Learned estimates of DFT results.

NaBiTeSe(0001) (R3m) by ML-r²SCAN+rVV10 -> surface energy 0.47 J/m²
SrIrO4 (Pbcn) by ML-HSE -> estimated band gap 2.02 eV
ZrPdPtIn (F-43m) by ML-LDA -> shear modulus 33.1 GPa
La6PtAg(001) (I4/mmm) by ML-r²SCAN -> surface energy 0.73 J/m²